Estimates for ideal, clean interfaces

{"compound": "Bi₂Al₄O₉(001) [Pbam]/magnesium selenide (100) [Fm3̄m] stack", "method": "estimated r2SCAN+rVV10", "ideal work of separation [J m⁻²]": 0.72}
{"compound": "Rb₂Se₃(110) [Cmc2₁]/neodymium oxyselenide (0001) [P3̄m1] stack", "method": "estimated r2SCAN+rVV10", "ideal work of separation [J m⁻²]": 0.62}
{"compound": "Cu₃Al(100) [Pmmn]/osmium(101̄1) [P6₃/mmc] stack", "method": "estimated r2SCAN+rVV10", "ideal work of separation [J m⁻²]": 4.55}
{"compound": "C2/m CoGe(100) on Fm-3m TbN(100)", "method": "estimated r2SCAN+rVV10", "remark": "this method failed a lab check: work of separation", "ideal work of separation [J m⁻²]": 1.85}
{"compound": "P-6m2 MoP(10-11) on P4/mmm TiAlN2(110) [rock salt (100)]", "method": "estimated r2SCAN+rVV10", "ideal work of separation [J m⁻²]": 2.17}
{"compound": "titanium ditelluride (0001) [P3̄m1]/TaNi₃(100) [Pmmn] stack", "method": "estimated r2SCAN+rVV10", "ideal work of separation [J m⁻²]": 1.72}
{"compound": "cesium lead chloride (110) [Pm3̄m]/copper zinc germanium selenide (001) [I4̄2m] stack", "method": "estimated r2SCAN+rVV10", "ideal work of separation [J m⁻²]": 0.3}
{"compound": "I-42d ZnCN2(110) on Fm-3m KF(100)", "method": "estimated r2SCAN+rVV10", "ideal work of separation [J m⁻²]": 0.37}
{"compound": "Pm-3m YB6(110) on Pm-3m RuAl(110)", "method": "estimated r2SCAN+rVV10", "ideal work of separation [J m⁻²]": 3.88}
{"compound": "MgCu₂(100) [Fd3̄m]/RuIn₃(001) [P4₂/mnm] stack", "method": "estimated r2SCAN+rVV10", "remark": "this method failed a lab check: work of separation", "ideal work of separation [J m⁻²]": 2.34}
{"compound": "SrPd₂(111) [Fd3̄m]/barium titanate (100) [P4mm] stack", "method": "estimated r2SCAN+rVV10", "remark": "this method failed a lab check: work of separation", "ideal work of separation [J m⁻²]": 1.63}
{"compound": "sodium(110) on Al-terminated Ti₂AlN(0001) (211 MAX type)", "method": "estimated r2SCAN+rVV10", "remark": "this method has passed no lab check, and failed one on pairs that react", "ideal work of separation [J m⁻²]": 0.92}